Q: What does ML-r2SCAN meta-GGA give for BaY2Ti2O7F2 (P-1)?
A: The double refraction is 0.124.

Task: estimate the ML-r2SCAN meta-GGA result for Ba2RuO5 (I4mm).
Answer: double refraction 0.106

Task: estimate the ML-r2SCANh, of the electrons alone, at long wavelengths result for CaO2 (I4/mmm).
Answer: double refraction 0.124

Q: What does ML-r2SCAN+U and HSE06 give for CoV(P2O7)2 (P1)?
A: The double refraction is 0.154.

Task: estimate the ML-B3LYP, of the electrons alone, at long wavelengths result for PbHf2O6 (P-31m).
Answer: double refraction 0.107

Q: What does ML-HSE06 hybrid DFT give for BeCrO4 (P-42m)?
A: The double refraction is 0.046.

Task: estimate the ML-HSE06 hybrid DFT result for BeCoOS (P6_3mc).
Answer: double refraction 0.103

Q: What does ML-HSE06 hybrid DFT give for NaLaMgWO6 (C2/m)?
A: The double refraction is 0.040.

Task: estimate the ML-r2SCAN meta-GGA result for C13H9Cu2N3O4 (Pc).
Answer: double refraction 0.344

Q: What does ML-HSE06 hybrid DFT give for BaGaF5 (P2_1/c)?
A: The double refraction is 0.017.

Task: estimate the ML-r2SCAN, of the electrons alone, at long wavelengths result for PdTiO4 (P2_12_12_1).
Answer: double refraction 0.245

Q: What does ML-HSE06 hybrid DFT give for HgIn2Te4 (I-4)?
A: The double refraction is 0.028.